compound; space group; system; theory; remark; result
β-Al₀.₅In₀.₂₅Ga₁.₂₅O₃/β-Al₁.₅In₀.₂₅Ga₀.₂₅O₃ on β-Al₀.₂₅In₀.₂₅Ga₁.₅O₃(010); -; -; an ML model of a dielectric-dependent hybrid + SOC; this method failed a lab check; valence-band offset (β-Al₀.₅In₀.₂₅Ga₁.₂₅O₃ minus β-Al₁.₅In₀.₂₅Ga₀.₂₅O₃) 0.29 eV
I-43d Th3P4(110) on P63/mmc MoTe2(0001); -; -; ML-r2SCAN+rVV10; this method failed a lab check; work of separation W_sep 0.51 J/m^2
Y2MnTi3Ge4; P-4m2; -; ML-r2SCAN; -; predicted band gap Eg 0.00 eV
Bi₂Te₃; C2/m, no. 12; tantalum replacing bismuth, in the growth that favours it most; ML-r2SCAN+rVV10 with HSE06 band edges; further charges may be stable; ΔHf (EF = E_VBM + Eg/2) 0.95 eV